Within ML-HSE06 hybrid DFT, the (11-20) surface of AlSe [P63/mmc] (from the bulk band edges) is found to have an ionization potential of 5.72 eV. A (010) slab of AgCuSrPoS$_{4}$ [Pc, no. 7] was studied in ML-RPBE, where its adsorption energy of HCOO by RPBE equals -0.64 eV. Within ML-r2SCAN+rVV10 with HSE06 band edges, Fm-3m Na$_{2}$S(111)/Ibam Na$_{3}$AgO$_{2}$(110) is found to have a valence offset (film less substrate) of -1.30 eV. A (10-2) slab of SrVF$_{5}$ [C2/c, no. 15] (from the bulk band edges) was studied in ML-r2SCAN+U, where its ionization potential equals 5.84 eV. Nd$_{2}$NBr$_{3}$ [Pbcn, no. 60] was studied in ML-r2SCAN meta-GGA (remark: without LO-TO splitting), where its highest zone-center phonon frequency equals 577 cm⁻¹. Within ML-HSE06 hybrid DFT, Li$_{3}$Ba$_{2}$TaN$_{4}$ [C2/c, no. 15] is found to have a predicted band gap of 3.41 eV. Within ML-r2SCAN meta-GGA, Zr$_{55}$Nb$_{45}$ metallic glass (remark: a learned potential made the glass) is found to have a density of 7.25 g/cm³. LaGa$_{3}$O$_{6}$ [Pbca, no. 61] (T = 300 K) was studied in ML-r2SCAN meta-GGA, where its isotopically pure lattice thermal conductivity equals 2.26 W/(m K).